According to ML-r2SCAN+rVV10, Fm-3m Mg2Sn(111) on Pa-3 MgTe2(110) (remark: this method failed a lab check) has a work of separation of 0.87 J/m².